crystal; symmetry; case; theory; remark; result
ordered Li2Zr0.5Ti0.5O3; C2, No. 5; (210) face; ML-DFT-r2SCAN; -; E_vac − E_VBM 5.90 eV
bct In(001) on monoclinic HfZrO4(001) [ferroelectric hafnia (100)]; -; -; ML-r2SCAN+rVV10; this method failed a lab check; work of interfacial separation 0.49 J m-2
NaBTe2; I4/mcm; (110) surface; ML-RPBE; -; E_ads(H) from RPBE 0.81 eV
Ca3Ti15In3Ge12Pt4; R3; (0001) surface; ML-DFT-r2SCAN; -; surface energy σ 1.06 J m-2
BiSc3Hf4O14; R-3m, No. 166; -; ML-DFT-r2SCAN; -; K_0 200 GPa
Gd2MgZrO6; P21/c, No. 14; -; ML-DFT-r2SCAN; -; mean linear CTE at 300 K 8.6 10⁻⁶/K
a-Si0.34Te0.27Ge0.26S0.13; -; -; ML-r2SCAN+rVV10; a learned potential made the glass; formation energy relative to the pure elements 0.01 eV/atom
RbSn3As3; Pnma, No. 62; -; ML-r2SCAN and HSE06; -; ε_∞ 10.6
a-Ga0.36In0.28Zn0.21Mg0.15O1.32; -; -; ML-r2SCAN+rVV10; a learned potential made the glass; formation energy relative to the pure elements -1.97 eV/atom
Ba5ZrIr6; Immm, No. 71; -; ML-DFT-r2SCAN; -; predicted E_g 0.00 eV
Mg2TaMoO6; P21/m, No. 11; (001) face, from the bulk band edges; ML-r2SCAN+U; -; E_vac − E_VBM 4.94 eV
Sn(100) deposited on Ta3N5(110) (pseudobrookite structure); -; -; ML-r2SCAN+rVV10; this method failed a lab check; work of separation (WoS) 0.80 J m-2
orthorhombic ZnCl2(110) deposited on cubic CoCr2O4(100); -; -; ML-r2SCAN+rVV10 with HSE06 band edges; -; hole barrier from the film into the substrate -1.81 eV
face-centered cubic Ag(111)/cubic ZnAl2O4(111) Schottky contact; -; -; ML-r2SCAN+rVV10 with HSE06 band edges; this method failed a lab check; Φ_Bn 3.37 eV
Pt(111)/1L WSe2 junction; -; -; ML-r2SCAN+rVV10; -; unrelaxed work of separation W_sep 0.94 J m-2
Cu2MgIn; Pnma, No. 62; (120) face; ML-DFT-r2SCAN; -; surface energy σ 0.99 J m-2